Estimates for ideal, clean interfaces

* P63/mmc C (0001)/R-3c Cr2O3 (0001): ML-predicted r2SCAN+rVV10 (remark: this method failed a lab check: work of separation) work of separation 0.45 J/m²
* P63/mmc Cd(0001) on P6/mmm SrAg5(0001): ML-predicted r2SCAN+rVV10 work of separation 1.72 J/m²
* Pm-3m Ni3Si (111)/R-3m KErTe2 (10-14): ML-predicted r2SCAN+rVV10 (remark: this method failed a lab check: work of separation) work of separation 1.39 J/m²
* Pnma Ir2Si (001)/Pm-3m NbRh3 (111): ML-predicted r2SCAN+rVV10 work of separation 4.37 J/m²